Rough figures, taken from calculations and perturbed at random

4H-silicon carbide, N_C-N_C pair by approximate HSE → E_bind (neutral pair from neutral constituents, isolated defects minus complex) -0.3 eV